Estimated by a model fitted to DFT

h-BN (P63/mmc), interstitial Cl atom paired with the N vacancy at nearest-neighbour distance / surrogate HSE06 (remark: shallow levels aren't counted) / energy of the +2/+1 transition below the conduction band bottom: 4.8 eV
polar orthorhombic HfO2, Ta_Hf-Na_i pair / estimated HSE06 (remark: shallow levels aren't counted) / -3/-4 transition level relative to the CBM (downward): 0.43 eV
β-Ga2O3, substitutional N on the O site next to Al occupying one Ga site / ML-HSE06 (remark: shallow levels aren't counted) / transition level below conduction band (0/-1): 1.67 eV
zinc-blende ZnTe, first-neighbour pair formed by a vacancy left by a missing Zn atom and the Ag-on-Zn substitution / ML-HSE06 (remark: shallow levels aren't counted) / 0/-1 transition level relative to the CBM (downward): 1.88 eV
4H-SiC, In at a C site paired with a H_i interstitial / surrogate HSE06 (remark: shallow levels aren't counted) / distance of the +1/0 level below the conduction band: 2.17 eV
CaF2 (Fm-3m), nearest-neighbor pair of substitutional Ge on the Ca sublattice and C at a Ca site / estimated HSE06 (remark: shallow levels aren't counted) / ε(+5/+4) measured down from the conduction band edge: 9.45 eV
wurtzite ZnO, Al on Zn's site next to interstitial Cr / estimated HSE06 (remark: shallow levels aren't counted) / CBM-referenced depth of ε(+3/+2): 1.57 eV
wurtzite AlN, single C atom replacing Al and one Ga atom in place of a host Al atom on neighbouring sites / ML-predicted HSE06 (remark: shallow levels aren't counted) / +1/-1 thermodynamic level below the CBM: 1.58 eV
InGaZnO4 (P2/m), Mg_In-Na_Zn complex, an ordered alloy / surrogate HSE06 (remark: shallow levels aren't counted) / energy of the -1/-2 transition below the conduction band bottom: 1.95 eV
C (Fd-3m), substitutional Al on the C site as a nearest neighbour of Na at an interstitial site / ML-HSE06 (remark: shallow levels aren't counted) / +1/0 level below the conduction band minimum: 4.9 eV
silicon, Se_Si-F_i complex / surrogate HSE06 (remark: shallow levels aren't counted) / charge transition level (+1/0) below the conduction band minimum: 0.03 eV
beta-Si3N4, complex of Hf at a Si site and a P atom occupying a Si site / estimated HSE06 (remark: shallow levels aren't counted) / +1/-1 thermodynamic level below the CBM: 2.15 eV
HfZrO4 (Pc), substitutional In on the Hf site as a nearest neighbour of one Cd atom in place of a host Zr atom, an ordered alloy / ML-HSE06 (remark: shallow levels aren't counted) / distance of the -1/-2 level below the conduction band: 4.22 eV